Values estimated by a neural network for known or invented materials (not first-principles results).

## CdInAsS in R3m
ML-r2SCAN results
direction-averaged phonon thermal conductivity of the isotopically pure crystal at 300 K from the Boltzmann transport equation with r2SCAN: 13.2 W m-1 K-1

## rhombohedral Rb₁₂Al₄Zn₃Sb₇As₃ in R3̄m, no. 166
ML-r2SCAN+rVV10 results
me*: 0.48 mₑ

## hexagonal MgRh₆Si₃Sb in P6̄m2, no. 187
ML-r2SCAN results
K0: 199 GPa

## PbHfO3/PbZrO3 on BiInO3(001)
an ML model of a dielectric-dependent hybrid with spin–orbit coupling results
remark: this method failed a lab check
conduction band step from the first layer to the second layer: 0.05 eV

## HfY–a-HfO₂ interface, interfacial oxygen 4.5 nm⁻²
ML-r2SCAN results
remark: a learned potential made the glass; this method failed a lab check
Φm,eff: 3.33 eV

## P4/nmm BaHCl(001) on P-4m2 InGaP2(100) [zincblende (110)], fit 4
ML-r2SCAN+rVV10 with HSE06 band edges results
valence band step from the substrate to the film: -1.49 eV

## orthorhombic Dy₃Ag₆Sn₅ in Immm, no. 71, (0 1 1) facet
ML-RPBE results
O adsorption energy (RPBE): -1.12 eV

## In₀.₁₂₅Ga₀.₈₇₅As₀.₈₇₅P₀.₁₂₅/Zn₀.₃₁₂₅Cd₀.₆₈₇₅S₀.₄₃₇₅Se₀.₅₆₂₅ heterojunction, pseudomorphic on In₀.₆₂₅Ga₀.₃₇₅As(110)
ML-HSE06 with spin–orbit coupling results
remark: this method failed a lab check
conduction band step from the first layer to the second layer: 0.15 eV

## tetragonal K₂AuI₄ in P4/mmm, no. 123
ML-r2SCAN+rVV10 results
hole eff. mass: 1.44 mₑ

## amorphous Y47Si36Ta17 oxynitride with 23% N
ML-HSE06 results
remark: a learned potential made the glass
estimated E_gap (incl. tail states): 4.11 eV

## tetragonal Sr₄Ca₄La₃Ta₃O₂₁ in P4̄2₁c, no. 114
ML-HSE06 results
estimated band-gap energy: 4.74 eV

## orthorhombic SrBeTa₂S₇ in Imma, no. 74
ML-HSE06 results
estimated band-gap energy: 0.78 eV